Approximate values from a learned model:

At the ML-r²SCAN+U+rVV10 level, HgInUBr6 (P-31c, No. 163) shows an effective mass of holes of 1.56 m_e. According to ML-DFT-r2SCAN, K5LiAs2 (P6_3/mmc, No. 194) has a high-frequency dielectric constant ε∞ (r2SCAN) of 5.49. At the ML-DFT-r2SCAN level, Ca24V2In3Mo2Pd14 (C2/m) shows a Drude plasma energy ħΩ_p of 1.71 eV. According to ML-r²SCAN+rVV10, monolayer BiOI on NbS2 has a rigid work of separation of 0.25 J/m².